Machine-learning estimates, not calculations

ML-estimated HSE06 predicts that C at a site normally held by N directly beside Se occupying one N site in wurtzite GaN has a binding energy for all-neutral constituents of 2.91 eV.
ML-estimated HSE06 gives an extra, interstitial F atom beside Mg at a Si site in 4H-SiC [P63mc] a binding energy of the -3 complex of -0.52 eV.
ML-HSE06 predicts that Ag on Hf's site next to a vacancy of Hf in monoclinic HfO2 has a binding energy, neutral complex from neutral partners of 1.2 eV.
ML-estimated HSE06 gives a Ca atom occupying a Si site next to Sc replacing a Si atom in alpha-quartz SiO2 [P3221] a reaction energy gain for Ca_Si(0) + Sc_Si(0) → Ca_Si–Sc_Si(0) of 2.17 eV.